Surrogate-model predictions

| compound | system | method | remark | result |
|---|---|---|---|---|
| β-Ga2O3 | single C interstitial directly beside the Be_Ga substitutional defect | ML-HSE06 | shallow levels aren't counted | 0/-1 thermodynamic level (from VBM) 4.03 eV |
| monoclinic HfO2 | La at a Hf site beside K on the Hf site | ML-estimated HSE06 | - | binding energy (positive if they attract) (K_Hf(+1) + La_Hf(-1) → K_Hf–La_Hf(0)) 0.63 eV |